Machine-learning estimates, not calculations

cubic ScPt (110) deposited on hexagonal Zn (0001) by ML-r2SCAN+rVV10 -> work of separation (WoS) 2.1 J/m^2
AlB2-type YSi2 (10-11) deposited on bcc V (110) by ML-r2SCAN+rVV10 -> work of separation (WoS) 3.6 J/m^2
bcc Na (110) deposited on orthorhombic antiperovskite Sr3SiO (010) by ML-r2SCAN+rVV10 (remark: this method failed a lab check: work of separation) -> work of separation (WoS) 0.6 J/m^2
tetragonal Pd4Se (100) deposited on marcasite-type CuSe2 (010) by ML-r2SCAN+rVV10 -> work of separation (WoS) 2 J/m^2
cubic YIr2 (111) deposited on cubic C (111) by ML-r2SCAN+rVV10 (remark: this method failed a lab check: work of separation) -> work of separation (WoS) 4.3 J/m^2
cubic YMg (110) deposited on bcc V (110) by ML-r2SCAN+rVV10 -> work of separation (WoS) 3 J/m^2
cubic Ba3SnO (110) deposited on fcc Al (110) by ML-r2SCAN+rVV10 -> work of separation (WoS) 1.1 J/m^2
P63/mmc Hf(0001) on P2/c ScTaO4(010) by ML-r2SCAN+rVV10 (remark: this method failed a lab check: work of separation) -> work of separation (WoS) 1.8 J/m^2
F-43m CuI(110) on Cmme Pb2OClF(010) by ML-r2SCAN+rVV10 -> work of separation (WoS) 0.2 J/m^2
CuAu (101) bonded to TaN-terminated TaN (0001) (ε-TaN type) by ML-r2SCAN+rVV10 (remark: this method has passed no lab check, and failed one on pairs that react) -> interfacial cleavage energy 1.9 J/m^2
Zn (0001) bonded to O-terminated delafossite-type PtCoO2 (0001) by ML-r2SCAN+rVV10 (remark: this method has passed no lab check, and failed one on pairs that react) -> interfacial cleavage energy 2.7 J/m^2
orthorhombic Y3GaO6 (110) deposited on orthorhombic Gd3GaO6 (110) by ML-r2SCAN+rVV10 -> work of separation (WoS) 2.3 J/m^2
tetragonal NbP (101) deposited on rock-salt NaI (100) by ML-r2SCAN+rVV10 (remark: this method failed a lab check: work of separation) -> work of separation (WoS) 0.5 J/m^2
TiSi2 (001) [Cmcm] deposited on rock-salt PaN (111) by ML-r2SCAN+rVV10 -> work of separation (WoS) 3.3 J/m^2
orthorhombic Mo2C (010) deposited on L12 VRh3 (111) by ML-r2SCAN+rVV10 -> work of separation (WoS) 4.9 J/m^2
Im-3m V(110) on Pm-3n V3Sn(111) by ML-r2SCAN+rVV10 -> work of separation (WoS) 4.5 J/m^2
hexagonal TiB2 (0001) deposited on C15 ZrW2 (111) by ML-r2SCAN+rVV10 -> work of separation (WoS) 7.6 J/m^2
hexagonal BN (0001) deposited on trigonal Cs2PtC2 (10-10) by ML-r2SCAN+rVV10 -> work of separation (WoS) 0.2 J/m^2
rhombohedral NiS (11-20) deposited on cubic CdS (100) by ML-r2SCAN+rVV10 (remark: this method failed a lab check: work of separation) -> work of separation (WoS) 0.5 J/m^2
L12 ScRh3 (111) deposited on rhombohedral TlBiTe2 (0001) by ML-r2SCAN+rVV10 (remark: this method failed a lab check: work of separation) -> work of separation (WoS) 1 J/m^2
orthorhombic KNbO3 (010) deposited on fluorite-type HgF2 (110) by ML-r2SCAN+rVV10 -> work of separation (WoS) 1.6 J/m^2
Cmcm SrSn(010) on P6/mmm BaAg5(10-10) by ML-r2SCAN+rVV10 -> work of separation (WoS) 1.1 J/m^2
cubic ZrC (100) deposited on monoclinic HfS3 (001) by ML-r2SCAN+rVV10 (remark: this method failed a lab check: work of separation) -> work of separation (WoS) 0.5 J/m^2
fcc Ni (100) deposited on fluorite-type PtIn2 (110) by ML-r2SCAN+rVV10 -> work of separation (WoS) 3 J/m^2
orthorhombic V3B4 (110) deposited on monoclinic Ta2Se3 (10-1) by ML-r2SCAN+rVV10 -> work of separation (WoS) 1.2 J/m^2
fcc Ag (110) deposited on cuprite Cu2O (111) by ML-r2SCAN+rVV10 (remark: this method failed a lab check: work of separation) -> work of separation (WoS) 1.7 J/m^2
cubic HfW2 (110) deposited on MAX-phase Ti2GaN (0001) by ML-r2SCAN+rVV10 -> work of separation (WoS) 4.6 J/m^2
CrB-type TaB (001) deposited on β′-NbRu (110) by ML-r2SCAN+rVV10 -> work of separation (WoS) 5.7 J/m^2
P4/mmm NbRu(110) on P4/nmm BaHCl(001) by ML-r2SCAN+rVV10 (remark: this method failed a lab check: work of separation) -> work of separation (WoS) 0.9 J/m^2
hexagonal VP (10-10) deposited on tetragonal Ti5Si4 (101) by ML-r2SCAN+rVV10 -> work of separation (WoS) 3.3 J/m^2